Estimates from a network trained on simulations for possibly hypothetical materials (not first-principles results).

When monoclinic K2Sr2MgO4 (C2/c) is calculated with ML-r2SCAN shifted to the HSE06 gap, the ν_d is 31.

We ran ML-r2SCAN meta-GGA on tetragonal Mo2IrAl (I4/mmm) and found that its reflectance R(λ_dip) is 54 %.